{"compound": "Fm-3m ScS(100) on top of I4/mcm Ta₅Si₃(110)", "method": "ML-r2SCAN+rVV10", "remark": "this method failed a lab check", "work of separation [J m-2]": 2.22}
{"compound": "R3m NiS(10-11) on top of P6₃/mmc Ti₂AlC(0001)", "method": "ML-r2SCAN+rVV10", "remark": "this method failed a lab check", "work of separation [J m-2]": 4.36}
{"compound": "P-3m1 SnS₂(0001) on top of C2/m TaAs₂(100)", "method": "ML-r2SCAN+rVV10", "remark": "this method failed a lab check", "work of separation [J m-2]": 0.82}
{"compound": "Pm-3m VTc(110) on top of Pnma CaZrO₃(010)", "method": "ML-r2SCAN+rVV10", "remark": "this method failed a lab check", "work of separation [J m-2]": 2.06}